A fitted model's guesses for real and hypothetical materials (not calculations)

ML-r²SCAN gives Sr$_{2}$Y$_{4}$O$_{9}$F$_{2}$ in C2/m, monoclinic an energy offset between the first and second valence bands of 0.019 eV. ML-r2SCAN+rVV10 gives BaV$_{2}$S$_{2}$F$_{8}$ in P$\bar{1}$, triclinic an energy offset between the first and second valence bands of 0.104 eV. ML-r²SCAN predicts that MnAsP in P21 has an energy offset between the first and second valence bands of 0.095 eV. ML-r²SCAN gives AgCo$_{2}$NbO$_{6}$ in R3, rhombohedral an energy offset between the first and second valence bands of 0.049 eV. ML-r2SCAN+rVV10 gives Sr$_{2}$CdS$_{3}$ in P$\bar{3}$m1, trigonal an energy offset between the first and second valence bands of 0.004 eV. ML-r2SCAN+rVV10 predicts that Ge$_{3}$H$_{4}$ON$_{2}$Cr in P$\bar{1}$, triclinic has an energy offset between the first and second valence bands of 0.342 eV. ML-r2SCAN+rVV10 predicts that Cs$_{4}$NaCa$_{8}$AgSb$_{8}$ in P$\bar{1}$, triclinic has an energy offset between the first and second valence bands of 0.032 eV. ML-r²SCAN gives Sm(ClO$_{3}$)$_{3}$ in P2$_{1}$/c, monoclinic an energy offset between the first and second valence bands of 0.000 eV. ML-r²SCAN gives La$_{2}$BeSiO$_{6}$ in C2, monoclinic an energy offset between the first and second valence bands of 0.061 eV. ML-r²SCAN gives Ra$_{2}$SrY$_{6}$Ti$_{6}$WO$_{27}$ in P2$_{1}$/m, monoclinic an energy offset between the first and second valence bands of 0.001 eV. ML-r2SCAN+rVV10 predicts that C3H5InN4O3S in P21/c has an energy offset between the first and second valence bands of 0.000 eV. ML-r²SCAN gives Na$_{2}$Li$_{2}$H$_{2}$ICl in P2/m, monoclinic an energy offset between the first and second valence bands of 0.123 eV. ML-r2SCAN+rVV10 gives Sr2BiAlTe5 in Cmc21 an energy offset between the first and second valence bands of 0.083 eV. ML-r2SCAN+rVV10 gives Zn$_{3}$MnFe$_{8}$S$_{16}$ in P$\bar{4}$2$_{1}$c, tetragonal an energy offset between the first and second valence bands of 0.014 eV. ML-r²SCAN gives barium indium tantalate in P2$_{1}$/c, monoclinic an energy offset between the first and second valence bands of 0.000 eV. ML-r2SCAN+rVV10 predicts that Cs$_{3}$OAt in Pm$\bar{3}$m, cubic has an energy offset between the first and second valence bands of 0.001 eV. ML-r2SCAN+rVV10 predicts that Cs$_{4}$Li$_{3}$RbCl$_{8}$ in Fd$\bar{3}$m, cubic has an energy offset between the first and second valence bands of 0.000 eV. ML-r2SCAN+rVV10 gives C14H19PbNF2S2 in P-1 an energy offset between the first and second valence bands of 0.094 eV. ML-r2SCAN+rVV10 predicts that NaLiScCl$_{5}$ in C2/c, monoclinic has an energy offset between the first and second valence bands of 0.008 eV. ML-r2SCAN+rVV10 predicts that KTlSrCl$_{6}$ in P$\bar{3}$1c, trigonal has an energy offset between the first and second valence bands of 0.000 eV. ML-r²SCAN gives KCa$_{2}$ReN$_{4}$ in Pmn2$_{1}$, orthorhombic an energy offset between the first and second valence bands of 0.000 eV. ML-r²SCAN gives Nd3AsO7 in Pnma an energy offset between the first and second valence bands of 0.003 eV. ML-r2SCAN+rVV10 gives (C6H8N4)Br2 in C2/m an energy offset between the first and second valence bands of 0.043 eV. ML-r²SCAN gives AlTiTaO$_{6}$ in P$\bar{3}$1c, trigonal an energy offset between the first and second valence bands of 0.026 eV. ML-r2SCAN+rVV10 gives RbSrBrCl$_{2}$ in P4/mmm, tetragonal an energy offset between the first and second valence bands of 0.007 eV. ML-r²SCAN gives TlScHf$_{2}$S$_{6}$ in P$\bar{3}$1m, trigonal an energy offset between the first and second valence bands of 0.427 eV. ML-r2SCAN+rVV10 predicts that TlPd$_{3}$S$_{4}$Cl$_{2}$ in P$\bar{1}$, triclinic has an energy offset between the first and second valence bands of 0.056 eV. ML-r2SCAN+rVV10 predicts that Lu2SeS2 in Fddd has an energy offset between the first and second valence bands of 0.001 eV. ML-r²SCAN gives CsLi2Ba2F7 in I4/mmm an energy offset between the first and second valence bands of 0.001 eV. ML-r²SCAN gives SrAl2S4 in I422 an energy offset between the first and second valence bands of 0.011 eV. ML-r²SCAN predicts that Rb2ThF6 in Immm, No. 71 has an energy offset between the first and second valence bands of 0.008 eV. ML-r2SCAN+rVV10 gives CdIn$_{2}$TlBr$_{4}$ in C2/m, monoclinic an energy offset between the first and second valence bands of 0.669 eV.